Approximate values from a learned model for possibly hypothetical materials (not simulated directly)

* amorphous In0.54Sn0.35La0.11O1.675: ML-r²SCAN+rVV10 (remark: a learned potential made the glass) formation energy relative to the pure elements -1.98 eV per atom
* amorphous B49Si51 at 2.351 g/cm³: ML-r²SCAN+rVV10 (remark: a learned potential made the glass) formation energy relative to the pure elements 0.30 eV per atom
* amorphous Al0.65Si0.22Nb0.13O1.74: ML-r²SCAN+rVV10 (remark: a learned potential made the glass) formation energy relative to the pure elements -3.09 eV per atom
* amorphous O15Ti85 (ρ = 2.746 g/cm³): ML-r²SCAN+rVV10 (remark: a learned potential made the glass) formation energy relative to the pure elements -0.51 eV per atom
* amorphous W0.57In0.24Sn0.19O2.45: ML-r²SCAN+rVV10 (remark: a learned potential made the glass) formation energy relative to the pure elements -2.09 eV per atom
* amorphous In0.62Sn0.23Si0.1Hf0.05O1.69: ML-r²SCAN+rVV10 (remark: a learned potential made the glass) formation energy relative to the pure elements -2.01 eV per atom
* amorphous Si96P4 oxide: ML-r²SCAN+rVV10 (remark: a learned potential made the glass) formation energy relative to the pure elements -2.94 eV per atom
* amorphous Ge14S46Se29Ta11: ML-r²SCAN+rVV10 (remark: a learned potential made the glass) formation energy relative to the pure elements -0.32 eV per atom
* Al25Co51Na24 glass: ML-DFT (r2SCAN) (remark: a learned potential made the glass) formation energy relative to the pure elements 0.07 eV per atom
* amorphous Se64Zn36: ML-r²SCAN+rVV10 (remark: a learned potential made the glass) formation energy relative to the pure elements -0.46 eV per atom
* amorphous C41Fe45H14 (ρ = 2.450 g/cm³): ML-r²SCAN+rVV10 (remark: a learned potential made the glass) formation energy relative to the pure elements 0.47 eV per atom
* amorphous Sb21Se54Y25: ML-r²SCAN+rVV10 (remark: a learned potential made the glass) formation energy relative to the pure elements -1.06 eV per atom
* amorphous Ga16Ge31Te53: ML-r²SCAN+rVV10 (remark: a learned potential made the glass) formation energy relative to the pure elements -0.06 eV per atom
* amorphous Ir93Y7 oxide: ML-r²SCAN+rVV10 (remark: a learned potential made the glass) formation energy relative to the pure elements -1.34 eV per atom
* amorphous Al71Zr24Si5 oxynitride with 50% N: ML-r²SCAN+rVV10 (remark: a learned potential made the glass) formation energy relative to the pure elements -2.31 eV per atom
* amorphous B0.38N0.29C0.25Si0.08 (ρ = 2.803 g/cm³): ML-r²SCAN+rVV10 (remark: a learned potential made the glass) formation energy relative to the pure elements -0.33 eV per atom